Approximate values from a learned model for real and hypothetical materials

With ML-r2SCAN meta-GGA, we obtain for La₈Zn₇Ni₁₂Ir (No. 225) a compression modulus of 86 GPa.